Estimates, from a fitted model

# ML-estimated band-gap energy [eV]; ML-estimated total thermal conductivity [W/m·K]; ML-estimated Debye temperature [K]
Mg0.99Mn0.01Te is 3.5 6.2 198
NbCu0.9Sb2.1Te4 (P-43m) is 0.62 1.7 166
rubidium cobalt bromide RbCoBr3 is 2.9 0.9 141
EuAl2Te4 is 1.9 1.1 178
MnS0.1O1.9 is 1.9 4.2 472
LiZn2BBr2O3 is 6.0 2.3 238
Na1.22Cr0.99Ti0.78O4 is 1.9 3.0 553
Sn0.206Ge0.824Se2 is 2.1 1.5 182
CsEuSiO4 is 3.4 3.0 307
cubic KCu3PS4 (P-43m, no. 215) is 2.6 0.9 280
VAg(BrO4)2 is 2.2 1.0 252
AsPPt0.92Pd0.08 is 0.44 17 411
Se0.85S0.15 is 2.0 1.1 152
AgCS1.8Se0.2 is 2.6 0.56 172
FePb2Br2F5 is 2.4 1.0 183
Rb0.015Na0.485SiPb1.75S4 is 2.2 0.62 202